Machine-learning estimates, not calculations

C (space group Fd-3m, #227), V(C)-mediated As(C) diffusion, diamond-cubic, doubly negative; estimated r²SCAN; migration barrier: 7.46 eV
CaF2 (space group Fm-3m), K migration by the interstitial mechanism, fluorite-type, charge +1; estimated r²SCAN; migration barrier: 2.02 eV
Al (space group Fm-3m, #225), V(Al)-mediated As(Al) diffusion, fcc; ML-r²SCAN; migration barrier: 1 eV
YOF (space group R-3m), Au migration by the interstitial mechanism, rhombohedral, charge -1; ML-predicted r²SCAN; migration barrier: 1.4 eV